Estimated by a model fitted to DFT

{"formula": "tetragonal strontium titanium oxide", "sg": "I4/mcm, No. 140", "case": "scandium diffusing interstitially, charge state +3", "xc": "ML-estimated r2SCAN", "migration barrier [eV]": 1.54}